These calculated values have been blurred a little, so none is exact

Formula	Space group	System	Functional	ε(2-/1-) − Ev [eV]
monoclinic ZrO2	P21/c	Ga on Zr's site next to Ti on Zr's site	approximate DFT-HSE06	4.4